Surrogate-model predictions

compound & method & remark & W_sep [J/m²] \\
\hline
hexagonal SrCuAs(10-10) on orthorhombic BaAu2P4(001) & surrogate r²SCAN+rVV10 & - & 1.15 \\
L12 ThRh3(111) on fcc Al(110) & surrogate r²SCAN+rVV10 & - & 3.63 \\
body-centered tetragonal In(101) on hexagonal LaSeF(0001) & surrogate r²SCAN+rVV10 & this method failed a lab check: work of separation & 0.55 \\
cubic AuZn(110) on C15 NdMg2(110) & surrogate r²SCAN+rVV10 & - & 2.39 \\